Properties predicted by machine learning (not calculations)

ML-HSE06 hybrid DFT run on Sr5TeO4 (C2/m), interstitial O (remark: further charges may be stable) finished: (0/+) charge transition level above the VBM = 0.01 eV
ML-r2SCAN with HSE06 band edges run on CuInSeS (Cc, No. 9), Ti(Cu) defect (remark: further charges may be stable) finished: (0/+) charge transition level above the VBM = 1.00 eV
ML-r2SCAN with HSE06 band edges run on CaAu2(SeO3)4 (P-1), Ba on Au's site (remark: further charges may be stable) finished: (0/+) charge transition level above the VBM = 0.95 eV
ML-DD-RSH-CAM run on ordered Ga0.875In0.125As (F-43m, No. 216), Si(Ga) defect (remark: further charges may be stable) finished: (0/+) charge transition level above the VBM = 1.19 eV
ML-HSE06 hybrid DFT run on Cu2HfTe2Se (C2/m, No. 12), F(Se) defect (remark: further charges may be stable) finished: (0/+) charge transition level above the VBM = 0.80 eV
ML-HSE06 hybrid DFT run on NaSrRhH6 (F-43m, No. 216), N(H) defect (remark: further charges may be stable) finished: (0/+) charge transition level above the VBM = 1.36 eV
ML-HSE06 hybrid DFT run on V2O3(SeO3)2 (P21/c, No. 14), Zr(i) defect (remark: further charges may be stable) finished: (0/+) charge transition level above the VBM = 2.69 eV
ML-HSE06 hybrid DFT run on CsTlTe2O5 (Cmc21), Ba on Cs's site (remark: further charges may be stable) finished: (0/+) charge transition level above the VBM = 2.90 eV
ML-r2SCAN with HSE06 band edges run on Y6CrCd3MoO18 (P-1), N on O's site (remark: further charges may be stable) finished: (0/+) charge transition level above the VBM = 1.11 eV
ML-HSE06 hybrid DFT run on Ca2ZrO4 (Pmc21), Ho on Ca's site (remark: further charges may be stable; 4f levels left out) finished: (0/+) charge transition level above the VBM = 5.05 eV
ML-HSE06 hybrid DFT run on Pd2As2O7 (C2/c, No. 15), Si(As) defect (remark: further charges may be stable) finished: (0/+) charge transition level above the VBM = 0.09 eV
ML-HSE06 hybrid DFT run on CuNbO3 (C2/m, No. 12), Mn(Nb) defect (remark: further charges may be stable) finished: (0/+) charge transition level above the VBM = 0.01 eV
ML-r2SCAN with HSE06 band edges run on La2Ti2CuWN7 (P21/c, No. 14), Ga(Ti) defect (remark: further charges may be stable) finished: (0/+) charge transition level above the VBM = 0.16 eV
ML-HSE06 hybrid DFT run on Cd2Si2AsP3 (C2), Y on Cd's site (remark: further charges may be stable) finished: (0/+) charge transition level above the VBM = 1.82 eV
ML-HSE06 hybrid DFT run on SrSe (Fm-3m, No. 225), Cl(Se) defect (remark: further charges may be stable) finished: (0/+) charge transition level above the VBM = 3.04 eV
ML-HSE06 hybrid DFT run on ZnSe (F-43m, No. 216), Zn(Se) defect (remark: further charges may be stable) finished: (0/+) charge transition level above the VBM = 1.61 eV